Approximate values from a learned model for known or invented materials.

Ca3 Sn2 [No. 229]
functional: ML-r2SCAN+rVV10
bulk modulus B: 37.3 GPa

Fr5Ba2Ca3P5 [P4/nmm]
functional: ML-r2SCAN+rVV10
hole effective mass m_h*: 1.41 mₑ

Ima2 Ba2In2O5(100) on P63/mmc Zr(0001)
functional: ML-r2SCAN+rVV10
remark: this method failed a lab check
ideal work of separation: 4.09 J/m^2

C12H17NO5S [No. 2]
functional: ML-r2SCAN+rVV10
hole effective mass m_h*: 11.4 mₑ

magnesium methanide [No. 225]
functional: ML-DFT-r2SCAN
mean κ_lat at 300 K with no phonon–isotope scattering (r2SCAN phonon BTE): 28.9 W/m·K

ZrOs on AlGaN2(0001)
functional: ML-DFT-r2SCAN
interface energy per unit area: 1.55 J/m^2

non-crystalline Ta87Hf6H7 (density 2.372 g/cm³)
functional: ML-r2SCAN+rVV10
remark: a learned potential made the glass
E: 149 GPa

AlAsSb (Sb fraction 0.375)/AlAsP (P fraction 0.375) heterojunction, pseudomorphic on GaAs(001)
functional: ML-HSE06 + SOC
remark: this method failed a lab check
ΔE_c (second layer relative to the first layer): -0.13 eV

BeTe(110) covered by PdSn4
functional: ML-r2SCAN with HSE06 band edges
remark: this method failed a lab check
Schottky barrier to the conduction band: 1.77 eV

1L antimonene/TiSe2 interface
functional: ML-r2SCAN+rVV10
unrelaxed work of adhesion: 0.26 J/m^2

bcc W(111) on top of monoclinic AlNbO4(001)
functional: ML-r2SCAN+rVV10 with HSE06 band edges
remark: this method failed a lab check
Schottky barrier to the conduction band: 0.62 eV

Co2 P1 Sn3 [No. 6]
functional: ML-DFT-r2SCAN
ΔE_f: -0.06 eV/atom